- Rb2CaCdH6 [P2_12_12_1], missing H atom (VH): ML-r2SCAN with HSE06 band edges (remark: further charges may be stable) (+1/0) level relative to the valence band maximum 2.61 eV
- AgInSSe [Cc], In vacancy: ML-r2SCAN+rVV10 with HSE06 band edges (remark: further charges may be stable) (+1/0) level relative to the valence band maximum 0.31 eV
- AlIn3GaSb3P2 [C2], interstitial In (In_i): ML-r2SCAN+rVV10 with HSE06 band edges (remark: further charges may be stable) (+1/0) level relative to the valence band maximum 1.03 eV
- RbBSe3 [P21/c], F on Se's site: ML-r2SCAN+rVV10 with HSE06 band edges (remark: further charges may be stable) (+1/0) level relative to the valence band maximum 0.82 eV
- CuSi2P3 [Cc], Co dopant on a Si site (CoSi): ML-DD-RSH-CAM (remark: further charges may be stable) (+1/0) level relative to the valence band maximum 0.01 eV
- AlSiSe3 [P-31m], Br dopant on a Se site (BrSe): ML-r2SCAN+rVV10 with HSE06 band edges (remark: further charges may be stable) (+1/0) level relative to the valence band maximum 2.06 eV
- Ta2Ni3S8 [Pbam], Mn dopant on a Ni site (MnNi): ML-r2SCAN with HSE06 band edges (remark: further charges may be stable) (+1/0) level relative to the valence band maximum 0.58 eV
- Ti3GeO8 [C222], F dopant on an O site (FO): ML-HSE (remark: further charges may be stable) (+1/0) level relative to the valence band maximum 3.76 eV
- Tb2Ti2O5S2 [I4/mmm], Zr on Tb's site: ML-HSE (remark: further charges may be stable; 4f levels left out) (+1/0) level relative to the valence band maximum 1.93 eV
- BaCuBS3 [P42212], S vacancy: ML-r2SCAN+rVV10 with HSE06 band edges (remark: further charges may be stable) (+1/0) level relative to the valence band maximum 1.08 eV
- LaSb3S6 [Pc], Dy on Sb's site: ML-r2SCAN with HSE06 band edges (remark: further charges may be stable; 4f levels left out) (+1/0) level relative to the valence band maximum 0.23 eV
- CdTe [F-43m], F dopant on a Te site (FTe): ML-HSE (remark: further charges may be stable) (+1/0) level relative to the valence band maximum 1.40 eV
- YInHfS4 [Cmcm], interstitial S: ML-r2SCAN+rVV10 with HSE06 band edges (remark: further charges may be stable) (+1/0) level relative to the valence band maximum 0.22 eV
- Li4ZnN2 [Immm], N on Zn's site: ML-HSE (remark: further charges may be stable) (+1/0) level relative to the valence band maximum 1.06 eV
- MoTeO6 [R-3], interstitial O (O_i): ML-r2SCAN with HSE06 band edges (remark: further charges may be stable) (+1/0) level relative to the valence band maximum 2.23 eV
- Ca2Si [Pnma], La dopant on a Ca site (LaCa): ML-HSE (remark: further charges may be stable) (+1/0) level relative to the valence band maximum 0.69 eV